Predictions of a model fitted to DFT for known or invented materials.

NiGe on H-terminated diamond(100)
functional: ML-r2SCAN
interface energy: 1.55 J/m²

TiPt<sub>3</sub> on ZnSe(001)
functional: ML-r2SCAN
interface energy: 1.15 J/m²

YAu on ZnO(000-1)
functional: ML-r2SCAN
interface energy: -4.16 J/m²

Nb3Sn on BP(001)
functional: ML-r2SCAN
interface energy: 1.04 J/m²

NiSi<sub>2</sub> on β-Ga<sub>2</sub>O<sub>3</sub>(-201)
functional: ML-r2SCAN
interface energy: -0.34 J/m²

LaC<sub>2</sub> on Si(100), with interfacial Pt
functional: ML-r2SCAN
interface energy: -0.18 J/m²

VAu<sub>2</sub> on ZnO(0001)
functional: ML-r2SCAN
interface energy: -0.05 J/m²

Y<sub>2</sub>In on c-BN(110)
functional: ML-r2SCAN
interface energy: 2.17 J/m²

Cu on Ge(110)
functional: ML-r2SCAN
interface energy: 1.00 J/m²

TaPt<sub>3</sub> on Ge(100)
functional: ML-r2SCAN
interface energy: 0.76 J/m²

ErS on Ge(110)
functional: ML-r2SCAN
interface energy: 0.53 J/m²

RhIn on Si(100), with interfacial Zn
functional: ML-r2SCAN
interface energy: 0.13 J/m²